Machine-learning estimates, not calculations

compound; theory; remark; work of separation [J m⁻²]
α-W (110)/cubic HfO₂ (110); surrogate r2SCAN+rVV10; this method failed a lab check: work of separation; 2.03
Ca (110)/TaN (101̄1) (P6̄2m); surrogate r2SCAN+rVV10; -; 2.18
P31c Si3N4(10-10) on P-4m2 AlGaAs2(112) [zincblende (110)]; surrogate r2SCAN+rVV10; -; 1.78
rutile-type GeO₂ (101) with a Cd (0001) overlayer; surrogate r2SCAN+rVV10; this method failed a lab check: a work of adhesion's change between two substrates; 0.8
Mo₃Si (110)/LaSn₃ (110); surrogate r2SCAN+rVV10; -; 3.53
Ni₃P (100)/MgH₂ (100); surrogate r2SCAN+rVV10; this method failed a lab check: work of separation; 2.05
α-W (100)/NiMnSb (111); surrogate r2SCAN+rVV10; -; 4.26
Ccce AuSn4(010) on Fm-3m InTe(110); surrogate r2SCAN+rVV10; -; 0.73
Fm-3m Rb2Se(110) on P-4m2 AlInAs2(100) [zincblende (110)]; surrogate r2SCAN+rVV10; -; 0.8
Fm-3m HgPo(110) on Pm-3m NiAl(110); surrogate r2SCAN+rVV10; -; 1.71
AlSb (110)/NiO (100); surrogate r2SCAN+rVV10; -; 0.72
Im-3m Nb(111) on P63/mcm Zr5Al3C(0001); surrogate r2SCAN+rVV10; -; 4.48
Nb₄O₅ (101)/NbC (100); surrogate r2SCAN+rVV10; -; 1.81
Pnma Co2Si(100) on Fm-3m ThN(100); surrogate r2SCAN+rVV10; -; 3.91
Nb₃Te (111)/Sm₂O₂S (0001); surrogate r2SCAN+rVV10; this method failed a lab check: work of separation; 2
Fd-3m LiGa(100) on P63/mmc Tc(0001); surrogate r2SCAN+rVV10; -; 2.77
LaCu₂ (101̄1)/Au (111); surrogate r2SCAN+rVV10; -; 2.55
RuO₂ (110)/TbMg (110); surrogate r2SCAN+rVV10; -; 5.48
P42/mnm SnO2(100) on Fm-3m SrF2(110); surrogate r2SCAN+rVV10; -; 0.94
Ta₂Ni (110)/Nb (110); surrogate r2SCAN+rVV10; -; 4.81
P63/mmc Pt2B(0001) on Im-3m K(110); surrogate r2SCAN+rVV10; -; 1.58
P4/nmm BiOCl(001) on Fm-3m Li2O(111); surrogate r2SCAN+rVV10; -; 0.28
Pd₂Si (101̄1) with a Ce (111) overlayer; surrogate r2SCAN+rVV10; this method has passed no lab check, and failed one on pairs that react; 3.05
NbO (110)/Zr₅Te₆ (101̄1); surrogate r2SCAN+rVV10; -; 1.72